Surrogate-model predictions

Si(110) (Fd-3m)/Ca$_3$SiO(001) (Pnma) | estimated r2SCAN+rVV10 | work of separation (WoS): 1.96 J m⁻²